{"compound": "monoclinic HfO₂", "space_group": "#14", "system": "C substituting for O", "method": "ML-r²SCAN with HSE06 band edges", "remark": "further charges may be stable", "(0/-1) CTL above the VBM [eV]": 3.10}
{"compound": "monolayer phosphorene on NbS2", "method": "ML-r²SCAN+rVV10 with HSE06 band edges", "remark": "this method failed a lab check", "Schottky barrier Φ_n [eV]": 1.34}
{"compound": "Ca3Ga2Sn3O12", "space_group": "I41/acd", "system": "Ga migration by the vacancy mechanism, charge: 2, path: the easiest", "method": "ML-HSE06 on a learned potential's paths", "E_mig [eV]": 1.87}
{"compound": "TaV₂/AlAs(110) interface", "method": "ML-r2SCAN", "interfacial energy [J/m^2]": 0.68}